ML estimates for materials that may not exist.

We ran ML-r²SCAN on Mn₅Al₆Cu₄Si₅ (P6₃/mmc, hexagonal) and found that its resistivity at 300 K is 55 μΩ cm.